These calculated values have been blurred a little, so none is exact

When Ge on Ga's site next to Li on Ga's site in wurtzite GaN is calculated with approximate HSE06, the binding energy of the complex formed via Ge_Ga(+1) + Li_Ga(-2) → Ge_Ga–Li_Ga(-1) is 1.1 eV.
We ran approximate HSE06 on Ta occupying one Hf site as a nearest neighbour of a single N atom replacing O in HfZrO4 [Pc] (an ordered alloy) and found that its binding energy of the +3 complex is -0.42 eV.